# Approximate values from a learned model

Crystal  Method  ΔEv (YScO3 relative to BAs) [eV]
Pnma YScO3(100) on F-43m BAs(110)  ML-r²SCAN+rVV10 with HSE06 band edges  -3.90